crystal & functional & remark & result \\
\hline
amorphous Si$_{0.46}$Sr$_{0.36}$Ta$_{0.18}$O$_{1.73}$ & ML-r2SCAN & a learned potential made the glass & estimated band gap including tail states 4.13 eV \\
amorphous Ge$_{0.38}$Sb$_{0.15}$Te$_{0.42}$S$_{0.05}$ & ML-HSE06 & a learned potential made the glass & estimated bandgap without tail states 1.25 eV \\
amorphous Sb95Ta5 oxide & ML-r2SCAN & a learned potential made the glass & estimated band gap including tail states 2.40 eV \\
amorphous As67Ta21Ti12 oxide & ML-r2SCAN & a learned potential made the glass & estimated band gap including tail states 3.23 eV \\
amorphous TiSiTaO$_x$N$_y$ (Ti:Si:Ta = 42:34:24, O:N = 90:10) & ML-HSE06 & a learned potential made the glass & estimated band gap including tail states 3.65 eV \\
amorphous Ta39Si33Al28 oxide & ML-HSE06 & a learned potential made the glass & estimated band gap including tail states 4.88 eV \\
amorphous Si$_{0.5}$Y$_{0.27}$Ta$_{0.23}$O$_{1.98}$ & ML-HSE06 & a learned potential made the glass & estimated band gap including tail states 5.23 eV \\
amorphous Ga$_{0.09}$As$_{0.11}$S$_{0.8}$ & ML-HSE06 & a learned potential made the glass & estimated bandgap without tail states 2.51 eV \\
amorphous Si56Al26Mg18 oxide & ML-HSE06 & a learned potential made the glass & estimated band gap including tail states 5.58 eV \\
amorphous SiMgTiO$_x$N$_y$ (Si:Mg:Ti = 60:34:6, O:N = 67:33) & ML-r2SCAN & a learned potential made the glass & estimated band gap including tail states 2.39 eV \\
amorphous Sr59Sc30Al11 oxide & ML-HSE06 & a learned potential made the glass & estimated band gap including tail states 4.39 eV \\
amorphous Ga$_{0.12}$Sb$_{0.15}$Se$_{0.73}$ & ML-HSE06 & a learned potential made the glass & estimated bandgap without tail states 1.58 eV \\
amorphous Ga$_{0.05}$Sb$_{0.13}$Se$_{0.82}$ & ML-r2SCAN+D3 & a learned potential made the glass & estimated bandgap without tail states 1.18 eV \\
amorphous Ta$_{0.44}$Si$_{0.37}$Ti$_{0.19}$O$_{2.22}$ & ML-HSE06 & a learned potential made the glass & estimated band gap including tail states 4.62 eV \\
amorphous Ga$_{0.07}$Ge$_{0.11}$As$_{0.28}$Se$_{0.54}$ & ML-HSE06 & a learned potential made the glass & estimated bandgap without tail states 2.12 eV \\
amorphous Si84Ta16 oxynitride with 36% N & ML-r2SCAN & a learned potential made the glass & estimated band gap including tail states 2.37 eV \\
amorphous Ge$_{0.25}$Si$_{0.05}$Te$_{0.6}$Se$_{0.1}$ & ML-r2SCAN+D3 & a learned potential made the glass & estimated bandgap without tail states 1.02 eV \\
amorphous Si$_{0.02}$As$_{0.03}$Sb$_{0.24}$Se$_{0.71}$ & ML-HSE06 & a learned potential made the glass & estimated bandgap without tail states 1.54 eV \\
amorphous Ga$_{0.05}$Ge$_{0.2}$Te$_{0.75}$ & ML-r2SCAN+D3 & a learned potential made the glass & estimated bandgap without tail states 0.92 eV \\
amorphous silicon yttrium lanthanum oxynitride (Y/(Si+Y+La) = 0.4, La/(Si+Y+La) = 0.04, N/(N+O) = 0.28) & ML-HSE06 & a learned potential made the glass & estimated band gap including tail states 4.51 eV \\
amorphous Ga$_{0.09}$Se$_{0.08}$S$_{0.83}$ & ML-r2SCAN+D3 & a learned potential made the glass & estimated bandgap without tail states 1.86 eV \\
amorphous Ta$_{0.57}$Si$_{0.43}$O$_{2.285}$ & ML-HSE06 & a learned potential made the glass & estimated band gap including tail states 4.98 eV \\
amorphous SiYSrO$_x$N$_y$ (Si:Y:Sr = 45:39:16, O:N = 66:34) & ML-HSE06 & a learned potential made the glass & estimated band gap including tail states 4.07 eV \\
a-Si0.81Al0.14La0.05O1.91 & ML-r2SCAN & a learned potential made the glass & estimated band gap including tail states 4.58 eV \\
amorphous Si$_{0.71}$Ta$_{0.29}$O$_{2.145}$ & ML-HSE06 & a learned potential made the glass & estimated band gap including tail states 5.35 eV \\
amorphous Si$_{0.55}$Ta$_{0.38}$Sc$_{0.07}$O$_{2.155}$ & ML-r2SCAN & a learned potential made the glass & estimated band gap including tail states 3.96 eV \\
amorphous As73Al27 oxynitride with 35% N & ML-r2SCAN & a learned potential made the glass & estimated band gap including tail states 2.59 eV \\
amorphous Y44S40Mg16 oxide & ML-r2SCAN & a learned potential made the glass & estimated band gap including tail states 4.42 eV \\
amorphous Si62Ta23Al15 oxynitride with 24% N & ML-r2SCAN & a learned potential made the glass & estimated band gap including tail states 2.66 eV \\
amorphous Si14S86 & ML-r2SCAN+D3 & a learned potential made the glass & estimated bandgap without tail states 2.66 eV \\
amorphous Ge$_{0.13}$Si$_{0.12}$As$_{0.27}$Se$_{0.48}$ & ML-r2SCAN+D3 & a learned potential made the glass & estimated bandgap without tail states 1.68 eV \\
amorphous yttrium silicon lanthanum oxynitride (Si/(Y+Si+La) = 0.39, La/(Y+Si+La) = 0.2, N/(N+O) = 0.3) & ML-HSE06 & a learned potential made the glass & estimated band gap including tail states 4.11 eV \\